Machine-learning estimates, not calculations

crystal	system	theory	binding energy (positive if they attract) (Fermi level at mid-gap) [eV]
monoclinic HfO$_{2}$	bromine incorporated on the oxygen sublattice paired with barium incorporated on the hafnium sublattice (Br$_{O}$–Ba$_{Hf}$)	surrogate HSE06	1.19